All values below are estimates from a machine-learned model of what the named method would give, not calculations or measurements. Some random noise has been added.

If ML-estimated HSE06 is used for the nearest-neighbour pair of a single Ti interstitial and Co at an interstitial site in monoclinic ZrO2, the resulting neutral complex binding energy is about -0.1 eV.
ML-estimated HSE06 interstitial binding energy (relative to the existing neutral cluster and a distant neutral interstitial, positive if bound) for a cluster of two Si substituted next to a vacancy in Ge after capturing an extra F atom between lattice sites: 2.43 eV.
If you need the relaxed film-substrate work of separation for CuPd(110) in contact with HfO2(101) (tetragonal zirconia structure) across an interface containing S at a dose of 8.9e14 cm^-2 (remark: not checked against measurements), ML-estimated r2SCAN gives about 0.1 J/m².
Our ML-estimated r2SCAN estimate of the interfacial work of separation (both surfaces relaxed, impurity retained by the one that binds it more strongly) for the Ni(111)-on-rutile-type RuO2(100) interface carrying a sheet density of 9.0e14 F atoms per cm² (remark: not checked against measurements) is about 0.8 J/m².
Applied to SiGe, ordered as zinc blende (the real alloy is random) with Br occupying one Si site sitting right next to a single Fe atom replacing Ge (remark: all defects neutral), ML-estimated HSE06 gives the binding energy as about 2.1 eV.
With ML-estimated HSE06, the pair stabilization energy (energy saved by combining two neutral defects into a neutral complex) for a single vanadium atom replacing Ge with an extra Mn atom between lattice sites as its nearest neighbour in SiGe, ordered as zinc blende (the real alloy is random) is 1.8 eV.
Evaluating the overall cluster binding energy (all species neutral, positive when more stable than the fully separated parts) for a vacant site bordered by two Sn and two Sb in substitutional positions in Ge with ML-estimated HSE06 gives about 3.7 eV.
According to ML-estimated r2SCAN+rVV10, the relaxed separation energy per unit area for the Au(001)/TiSi(110) (FeB structure) interface with Mn at 5.4 atoms per nm² (remark: this method has passed no lab check, and failed one on pairs that react) equals 2.79 J/m².
As for germanium containing the Au_Ge substitutional defect and a single Ta interstitial as nearest neighbours (remark: all defects neutral), the defect-pair binding energy with ML-estimated HSE06 comes out at about 1.7 eV.
For the relaxed interfacial work of separation of the Ta(110)-on-C54-type TiSi2(010) interface carrying B impurities at 2.5e14 cm⁻² (remark: not checked against measurements), ML-estimated r2SCAN yields 4.16 J/m2.
Density functional theory with ML-estimated r2SCAN puts the interfacial segregation energy (energy at the preferred interface site, taking the semiconductor interior as zero) for the TaC/Si(001) interface with an extra Cl atom between lattice sites (remark: an idealized interface) at about -3.38 eV.
The table lists the ML-estimated r2SCAN separation energy per unit area (after relaxation, impurity kept on the side that minimizes the energy) for a film of Co(0001) on orthorhombic perovskite-type LaScO3(100) with an amount of B equivalent to 0.46 ML at the interface (remark: not checked against measurements) as 1.5 J/m2.
